| Formula | Symmetry | System | Functional | Remark | Result |
|---|---|---|---|---|---|
| YCuOTe | P4/nmm, #129 | - | ML-DFT-HSE06 | - | high-frequency dielectric constant ε∞ 7.28 |
| ErNi8Si2 | Immm | - | ML-DFT-r2SCAN | - | bulk modulus K 183 GPa |
| TaNi3 on CdTe(110) | - | - | ML-DFT-r2SCAN | - | interface energy per unit area 1.25 J/m² |
| FePd6Au3 | P21/m | - | ML-DFT-r2SCAN | - | plasma frequency 4.40 eV |
| CsTmZnTe3 | Cmcm, #63 | - | ML-DFT-HSE06 | - | high-frequency dielectric constant ε∞ 5.91 |
| InSbO4 | P2/c, #13 | Cu replacing Sb (Cu_{Sb}) | ML-r2SCAN with HSE06 band edges | further charges may be stable | (0/-) charge transition level above the VBM 1.42 eV |
| HfMo4 | C2/m, #12 | - | ML-DFT-r2SCAN | - | predicted bandgap 0.00 eV |
| In0.0625Ga0.9375As0.625P0.375/AlAs0.875P0.125 on AlAs0.875P0.125(001) | - | - | ML-HSE06 + SOC | this method failed a lab check | valence band step from the second layer to the first layer 0.50 eV |
| Sr4OI6 | P63mc, #186 | - | ML-PBEsol, on the structure from r2SCAN+rVV10 | - | high-frequency dielectric constant ε∞ 4.13 |
| CdIrBr6 | C2, #5 | - | ML-r2SCAN+rVV10 | - | ΔHf -0.56 eV per atom |
| Mg3Te2Se | Cc, #9 | antisite Te on the Se sublattice (Te_{Se}) | ML-r2SCAN+rVV10 with HSE06 band edges | further charges may be stable | (+/0) charge transition level above the VBM 0.11 eV |
| Ba4AlNbO8 | Cmmm, #65 | - | ML-DFT-HSE06 | - | predicted bandgap 4.06 eV |
| SbF3 | C2/m | (100) surface | ML-r2SCAN+rVV10 | - | specific surface energy 0.20 J/m² |
| Ag5F6(201) surface | C2/m, #12 | - | ML-DFT-r2SCAN | - | work function φ 6.10 eV |
| Y6Ru5Au | Immm, #71 | - | ML-DFT-r2SCAN | - | plasma frequency 5.09 eV |
| Zr3Ir on top of a-Al2O3 | - | - | ML-DFT-r2SCAN | a learned potential made the glass | rigid work of separation 3.37 J/m² |
| MgCd2Se3 | Imm2 | Mg vacancy, in the growth that favours it most | ML-r2SCAN+rVV10 with HSE06 band edges | further charges may be stable | formation energy for EF in the middle of the band gap 1.84 eV |
| Sn3(O2)4(01-12) surface | R-3, #148 | - | ML-DFT-r2SCAN | - | specific surface energy 0.96 J/m² |
| a-Mg0.5Sn0.5O0.91N0.39 gate dielectric on GaSb | - | - | ML-r2SCAN with hybrid band edges | a learned potential made the glass; this method failed a lab check | conduction band offset (barrier for electrons) -0.09 eV |
| glassy 31.6Al2O3–59.2HfO2–9.2TiO2 (mol%) | - | - | ML-r2SCAN with HSE06's shift | a learned potential made the glass; this method failed a lab check | predicted Tauc-plot optical bandgap 4.37 eV |
| Pb(001) on NiSi(210) (MnP structure) | - | - | ML-r2SCAN+rVV10 | this method failed a lab check | reversible work per unit area to separate the interface into two free surfaces 1.46 J/m² |
| Y9Mg10Sc3Ga2 | Cmmm, #65 | - | ML-DFT-r2SCAN | - | predicted bandgap 0.00 eV |
| VN3S2Cl2 | P-1, #2 | - | ML-r2SCAN+rVV10 | - | shear elastic modulus 9.8 GPa |
| half-Heusler LiZnP(110) on top of trigonal SiO2(01-11) | - | - | ML-r2SCAN+rVV10 with HSE06 band edges | - | valence band step from the substrate to the film 4.43 eV |